Surrogate-model predictions

{"formula": "zinc(II) sulfide", "sg": "#216", "case": "migration of the W_Zn–V_Zn pair, zinc-blende, q=0", "xc": "estimated r2SCAN meta-GGA", "migration barrier [eV]": 1.9}
{"formula": "lithium tantalate", "sg": "#161", "case": "sulfur hopping between interstitial positions, rhombohedral, q=-2", "xc": "ML-r2SCAN meta-GGA", "migration barrier [eV]": 1.14}
{"formula": "yttrium aluminum garnet", "sg": "#230", "case": "calcium hopping between interstitial positions, garnet, q=+2", "xc": "ML-predicted r2SCAN meta-GGA", "migration barrier [eV]": 0.89}
{"formula": "gallium(III) phosphide", "case": "migration of the N_P–V_P pair, q=+1", "xc": "ML-predicted r2SCAN meta-GGA", "migration barrier [eV]": 2.74}
{"formula": "silicon carbide", "sg": "#186", "case": "tungsten hopping between interstitial positions, 4H, q=+2", "xc": "ML-predicted r2SCAN meta-GGA", "migration barrier [eV]": 2.57}
{"formula": "CdTe", "sg": "F-43m", "case": "Ti migration by the vacancy mechanism, zinc-blende, on Cd's site, paired with a vacancy of Cd, charge 0", "xc": "ML-estimated r2SCAN meta-GGA", "migration barrier [eV]": 1.56}
{"formula": "GaAs", "sg": "F-43m", "case": "C migration by the vacancy mechanism, zinc-blende, on As's site, paired with a vacancy of As, charge 0", "xc": "estimated r2SCAN meta-GGA", "migration barrier [eV]": 2.59}
{"formula": "indium(III) phosphide", "case": "migration of the S_P–V_P pair, q=-2", "xc": "ML-r2SCAN meta-GGA", "migration barrier [eV]": 2.38}
{"formula": "aluminum nitride", "case": "phosphorus hopping between interstitial positions, q=+1", "xc": "estimated HSE06 hybrid DFT", "migration barrier [eV]": 1.32}
{"formula": "titania", "sg": "#141", "case": "migration of the F_O–V_O pair, anatase, q=+1", "xc": "ML-estimated r2SCAN meta-GGA", "migration barrier [eV]": 2.35}
{"formula": "GeO2", "sg": "P3121", "case": "Sb migration by the interstitial mechanism, α-quartz, charge +1", "xc": "estimated HSE06 hybrid DFT", "migration barrier [eV]": 0.88}
{"formula": "silicon", "case": "tungsten hopping between interstitial positions, q=-1", "xc": "ML-HSE06 hybrid DFT", "migration barrier [eV]": 1.82}
{"formula": "metallic rhodium", "case": "migration of the Cr_Rh–V_Rh pair", "xc": "ML-r2SCAN meta-GGA", "migration barrier [eV]": 1.7}
{"formula": "zinc(II) oxide", "case": "iodine hopping between interstitial positions, q=+3", "xc": "ML-predicted HSE06 hybrid DFT", "migration barrier [eV]": 1.04}
{"formula": "silicon nitride", "sg": "#176", "case": "manganese hopping between interstitial positions, β-phase, q=+3", "xc": "estimated HSE06 hybrid DFT", "migration barrier [eV]": 0.44}
{"formula": "ZrO2", "sg": "P21/c", "case": "Cd migration by the interstitial mechanism, monoclinic, charge 0", "xc": "estimated HSE06 hybrid DFT", "migration barrier [eV]": 2}